Surrogate-model predictions

With ML-predicted r2SCAN+rVV10, we obtain for Fd$\bar{3}$m Bi$_{2}$Ir$_{2}$O$_{7}$(110) grown on P$\bar{4}$m2 AlInAs$_{2}$(100) [zincblende (110)] (remark: this method failed a lab check: work of separation) a work of separation of 1.85 J/m². Calculations on P$\bar{6}$m2 TaN(10$\bar{1}$0) grown on I4/mmm TiGa$_{3}$(112) with ML-predicted r2SCAN+rVV10 yield a work of separation of 1.69 J/m².